ML-r²SCAN gives the point defect V(Mn)^× in La2ZnMnSe5 (Cmc21) (manganese-rich environment) a formation energy of 2.3 eV.
ML-r2SCAN+rVV10 predicts that a (041)-oriented surface of Ti5Co2Zn4 (Pbam) has a surface energy of 2.2 J/m2.
ML-r²SCAN predicts that tungsten containing dissolved scandium at 500 kelvin has a free energy of segregation to grain boundaries of -0.8 eV.
an ML model of the study of a defect (r2SCAN, against HSE06's band edges) gives the point defect Zr(Sc) in Ca11Sc14O32 (C2) (remark: further charges may be stable) a defect's formation energy in mid-gap, under the growth that favours it of -1.5 eV.
ML-r2SCAN+rVV10 with HSE06 band edges predicts that cubic ZrN(100)/orthorhombic BiInO3(110), coincidence cell 2 (remark: this method failed a lab check) has an electron barrier of 1.4 eV.
an ML model of a learned potential gives amorphous germanium-arsenic-tellurium (7 at.% Ge, 9 at.% As and 84 at.% Te) a density of 5.6 g/cm³.
ML-r2SCAN+rVV10 predicts that TlNdAs2S7 (P21/c) has a hole mass of 2.3 m_e.
ML-r²SCAN gives BaCu2Pd2 (I4/mmm) a plasma frequency of 3.5 eV.
an ML model of a learned potential predicts that amorphous Al47Ta27Si26 oxide has a density of 4.1 g/cm³.
ML-HSE06 predicts that amorphous S92Ta8 oxynitride with 23% N (remark: a learned potential made the glass) has a predicted gap with tail states of 3.7 eV.
ML-r²SCAN gives amorphous B41Al40Si13Y6 oxide (remark: a learned potential made the glass) a static dielectric constant of 6.1.
ML-r2SCAN with HSE06 band edges predicts that the point defect Y(Ga) in YGaMoO6 (P-31c) (remark: further charges may be stable) has a transition level above valence band (0/-1) of 3.5 eV.
ML-HSE06 predicts that the point defect Ni(Ga) in In3GaAs4 (P-43m) (remark: further charges may be stable) has a transition level above valence band (0/-1) of 0.1 eV.
ML-r2SCAN+rVV10 gives LiLa3Te4 (I4/mmm) a shear modulus of 26 GPa.
ML-r2SCAN+rVV10 gives ML MoTe2/Pt(111) a unrelaxed work of separation of 1.4 J/m².
ML-r2SCAN and r2SCAN+rVV10 gives SrAc2O4 (R-3m) a static dielectric constant of 22.
ML-r2SCAN+rVV10 predicts that Rb8Mn2GaP5 (Pca21) has a formation energy of -0.5 eV/atom.
ML-r²SCAN predicts that Fe and Mo on each other's sites in Mo2FeSi2 (P4/mbm) (charge: 0) has an energy to exchange two nearby atoms of 1.1 eV.
an ML model of a dielectric-dependent hybrid+SOC predicts that the KNbO3/AgTa0.5Nb0.5O3 heterojunction on a (001) LaAl0.75Sc0.25O3 substrate (remark: this method failed a lab check) has an electron barrier from the first layer into the second of 0.4 eV.
ML-r2SCAN+rVV10 gives NaCl-type KH(100) on top of cubic K2Pt(111) (remark: this method failed a lab check) a work of separation of 0.3 J/m².
ML-r2SCAN+rVV10 predicts that LaBiS3 (Cm) has a shear modulus of 21 GPa.
ML-r2SCAN+rVV10 predicts that amorphous Si61B14Ba13Ta12 oxynitride with 46% N (remark: a learned potential made the glass) has a density of 3.9 g/cm³.
ML-r²SCAN predicts that scandium niobate (Cmcm) (at 300 kelvin) has an isotopically pure lattice thermal conductivity of 10 W/(m K).
ML-r2SCANh gives KCuSe2 (P4/mbm) (remark: without LO-TO splitting) a highest zone-center phonon of 268 cm-1.